trigonal Ga1 O6 Sb1 Si1 in #163 was studied in ML-r²SCAN, where its bulk modulus B$_{0}$ equals 241 GPa.

Within ML-r²SCAN, triclinic Mg1 O14 S2 Te2 Yb2 in #2 is found to have a bulk modulus B$_{0}$ of 50.8 GPa.

BaIn4Sn2Te2Se8 in P4/nmm was studied in ML-r2SCAN+rVV10, where its bulk modulus B$_{0}$ equals 29.8 GPa.

Within ML-r²SCAN, hexagonal Rh2 Ru1 Ti3 in #189 is found to have a bulk modulus B$_{0}$ of 209 GPa.

triclinic Ag2 Al1 F18 In2 Na7 in #1 was studied in ML-r²SCAN, where its bulk modulus B$_{0}$ equals 47.7 GPa.

orthorhombic Sc4 Y3 in #71 was studied in ML-r²SCAN, where its bulk modulus B$_{0}$ equals 45.2 GPa.

Within ML-r²SCAN, monoclinic Ag1 La2 Pd1 in #11 is found to have a bulk modulus B$_{0}$ of 59 GPa.

Within ML-r²SCAN, cubic Ni6 O1 Y12 in #204 is found to have a bulk modulus B$_{0}$ of 62 GPa.